ML estimates for materials that may not exist (not first-principles results).

- Y₄Si₃S₁₂ (space group P2₁/c, No. 14), neutral vacant yttrium site, Y-rich: ML-r²SCAN+rVV10 defect formation enthalpy ΔHf 8.59 eV
- TiPt (space group Amm2, No. 38), neutral vacant platinum site, Pt-rich: ML-r²SCAN defect formation enthalpy ΔHf 3.11 eV
- SrGaC (space group Cmcm), neutral C vacancy, C-rich: ML-r²SCAN+rVV10 defect formation enthalpy ΔHf 1.74 eV
- La₃ScIr₈ (space group R3m, No. 160), neutral vacant iridium site, Ir-rich: ML-r²SCAN defect formation enthalpy ΔHf 1.63 eV
- TaRhO4 (space group Pnna), neutral Ta vacancy, Ta-rich: ML-r²SCAN defect formation enthalpy ΔHf 13.12 eV
- SrZr₅N₇ (space group Cmcm, No. 63), neutral vacant nitrogen site, N-rich: ML-r²SCAN defect formation enthalpy ΔHf 3.26 eV
- K₄La₄Ti₃SiTe₁₆ (space group P2₁, No. 4), neutral vacant tellurium site, Te-rich: ML-r²SCAN+rVV10 defect formation enthalpy ΔHf 1.62 eV
- La₂B₈O₁₅ (space group P2/c, No. 13), neutral vacant oxygen site, O-rich: ML-r²SCAN defect formation enthalpy ΔHf 6.17 eV
- ZnThO₃ (space group Pnma, No. 62), neutral vacant oxygen site, O-rich: ML-r²SCAN defect formation enthalpy ΔHf 5.38 eV
- NbSr₄Ga₅ (space group P4/mmm, No. 123), neutral vacant niobium site, Nb-rich: ML-r²SCAN defect formation enthalpy ΔHf 1.22 eV
- NbSnSb (space group P4/nmm), neutral Sn vacancy, Sn-rich: ML-r²SCAN defect formation enthalpy ΔHf 1.73 eV
- Cu2Hf2CO3 (space group C2), neutral O vacancy, O-rich: ML-r²SCANh defect formation enthalpy ΔHf 5.36 eV